Output of a DFT surrogate for materials that may not exist (not first-principles results)

ML-r²SCAN run on Th₄Sb₅ (I4/m, tetragonal) finished: shear modulus = 34.4 GPa
ML-r2SCAN+rVV10 run on LiMg₂Al₅Te₁₀ (I-4, tetragonal) finished: shear modulus = 16.4 GPa
ML-r²SCAN run on La₁₀Cu₃Sn₅O₄ (C2/m, monoclinic) finished: shear modulus = 35.4 GPa
ML-r2SCAN+rVV10 run on Er₂HfS₅ (C2/m, monoclinic) finished: shear modulus = 30.8 GPa
ML-r²SCAN run on Hf₄Ga₅Os₆Ru (P-4m2, tetragonal) finished: shear modulus = 107 GPa
ML-r2SCAN+U run on RbAgMnO2 (C2/m) finished: shear modulus = 14.7 GPa
ML-r²SCAN run on LaB₅Fe (P4mm, tetragonal) finished: shear modulus = 143 GPa
ML-r²SCAN run on Tl₆VIn₃SnHg₃ (P4/mmm, tetragonal) finished: shear modulus = 7.0 GPa
ML-r²SCAN run on ScTaRu (Cmcm, orthorhombic) finished: shear modulus = 81 GPa
ML-r²SCAN run on Ca₂Rh₃GeSi₄ (P-4m2, tetragonal) finished: shear modulus = 35.4 GPa
ML-r²SCAN run on Ni6ScIn5 (Immm) finished: shear modulus = 50 GPa
ML-r²SCAN run on Cs3Hg8 (Immm) finished: shear modulus = 4.25 GPa
ML-r²SCAN run on RbKTa₂O₆ (Fm-3m, cubic) finished: shear modulus = 136 GPa
ML-r²SCAN run on Y₃In₃GaGe₃Mo₃Rh₃ (Pnma, orthorhombic) finished: shear modulus = 65 GPa
ML-r²SCAN run on Ca₃RhBi₃ (P-6m2, hexagonal) finished: shear modulus = 16.9 GPa
ML-r²SCAN run on Tb₆ThSe₈ (Cmcm, orthorhombic) finished: shear modulus = 37.7 GPa